Values estimated by a neural network (not first-principles results):

the Cu-Mo-Pd-Au compound CuMoPd5Au3 (space group R3m) was studied in ML-r2SCAN meta-GGA, where its lowest-energy plasmon equals 18.3 eV.
the Zr-Al compound Zr2Al (space group C2/m) was studied in ML-r2SCAN meta-GGA, where its lowest-energy plasmon equals 16.4 eV.
Within ML-r2SCAN meta-GGA, Cu2Ga2IrRhTi2 (space group P-4m2) is found to have a lowest-energy plasmon of 15.5 eV.
Within ML-r2SCAN meta-GGA, PdCd2Ga (space group P63/mmc) is found to have a lowest-energy plasmon of 11.4 eV.
Within ML-r2SCAN meta-GGA, Hf2W3Mn2 (space group C2/m) is found to have a lowest-energy plasmon of 19.3 eV.
Within ML-r2SCAN meta-GGA, Co3NiPd4 (space group I4/mmm) is found to have a lowest-energy plasmon of 9.1 eV.
Ag3Bi4Pt3Se17 (silver bismuth platinum selenide) (space group C2/m) was studied in ML-r²SCAN+rVV10, where its lowest-energy plasmon equals 18.0 eV.
ScCr3B2 (scandium chromium boride) (space group P6/mmm) was studied in ML-r2SCAN meta-GGA, where its lowest-energy plasmon equals 16.1 eV.
Within ML-r2SCAN meta-GGA, MgSb2P2Pd10Au2 (space group I4/mmm) is found to have a lowest-energy plasmon of 14.5 eV.
Within ML-r2SCAN meta-GGA, BBa2Si3 (space group P6/mmm) is found to have a lowest-energy plasmon of 11.5 eV.
Within ML-r2SCAN meta-GGA, GeNi2PY (space group I4mm) is found to have a lowest-energy plasmon of 17.6 eV.
the Sr-Y-Pd compound Sr2YPd9 (space group P4/mmm) was studied in ML-r2SCAN meta-GGA, where its lowest-energy plasmon equals 9.0 eV.
the Cr-Mn-Y compound Cr2MnY9 (space group P4/mmm) was studied in ML-r2SCAN meta-GGA, where its lowest-energy plasmon equals 11.8 eV.
Within ML-r2SCAN meta-GGA, Ru3InAl2 (space group Cmmm) is found to have a lowest-energy plasmon of 18.4 eV.
Within ML-r²SCAN+rVV10, Bi6Po2Se5Te5Y6 (space group C2/m) is found to have a lowest-energy plasmon of 15.3 eV.
Within ML-r2SCAN meta-GGA, HfTa3Ti5N11 (hafnium tantalum titanium nitride) (space group Cmc21) is found to have a lowest-energy plasmon of 16.2 eV.
the Zr-Rh-Cu compound ZrRh2Cu (space group P4/mmm) was studied in ML-r2SCAN meta-GGA, where its lowest-energy plasmon equals 11.0 eV.
YMn2SnSi (space group I4mm) was studied in ML-r2SCAN meta-GGA, where its lowest-energy plasmon equals 15.3 eV.
PSc4Se (space group Imma) was studied in ML-r2SCAN meta-GGA, where its lowest-energy plasmon equals 16.3 eV.
Within ML-r2SCAN meta-GGA, Ir5Si (iridium silicide) (space group Amm2) is found to have a lowest-energy plasmon of 22.6 eV.
the Sr-Mg-Pd-Bi compound Sr2MgPd4Bi3 (space group P-4m2) was studied in ML-r²SCAN+rVV10, where its lowest-energy plasmon equals 11.4 eV.
AsCu6P (space group Amm2) was studied in ML-r2SCAN meta-GGA, where its lowest-energy plasmon equals 17.4 eV.
Within ML-r2SCAN meta-GGA, the Ni-Pt-Cd compound NiPtCd (space group I4/m) is found to have a lowest-energy plasmon of 14.3 eV.
Within ML-r2SCAN meta-GGA, Ir6Pt3Ti10Y9Zn11 (space group P-62m) is found to have a lowest-energy plasmon of 13.9 eV.
Ba2HfInO6 (barium hafnium indium oxide) (space group Fm-3m) was studied in ML-r2SCAN meta-GGA, where its lowest-energy plasmon equals 1.1 eV.
Within ML-r2SCAN meta-GGA, Sc4PdAu2Pt (space group R-3m) is found to have a lowest-energy plasmon of 11.9 eV.
Within ML-r2SCAN meta-GGA, PuPt2Si2 (space group I4/mmm) is found to have a lowest-energy plasmon of 17.1 eV.
Within ML-r2SCAN meta-GGA, MgPtGe2 (space group Cmcm) is found to have a lowest-energy plasmon of 17.2 eV.
Within ML-r2SCAN meta-GGA, Au2Ba4Ge6In3Rh4 (space group P4/mmm) is found to have a lowest-energy plasmon of 11.7 eV.
Within ML-r2SCAN meta-GGA, LaCu2GaGe (lanthanum copper gallium germanide) (space group P4/nmm) is found to have a lowest-energy plasmon of 14.0 eV.
the Hf-Zn-Bi compound Hf6ZnBi2 (space group P-62m) was studied in ML-r2SCAN meta-GGA, where its lowest-energy plasmon equals 17.0 eV.
Within ML-r2SCAN meta-GGA, the Hf-Ni-Sn compound Hf2Ni3Sn2 (space group R3m) is found to have a lowest-energy plasmon of 15.9 eV.